Surrogate-model predictions

zincblende indium phosphide [F-43m], V_In-O_i / ML-predicted hybrid DFT (HSE06) / pair binding energy (energy released on pairing) for neutral pair from neutral constituents 1 eV
IGZO [P2/m], Ag_Ga-Y_In, ordered alloy phase / ML-predicted hybrid DFT (HSE06) / pair binding energy (energy released on pairing) for (Ag_Ga-Y_In) (q = 0) formed from Ag_Ga (q = 0) + Y_In (q = 0) 0.12 eV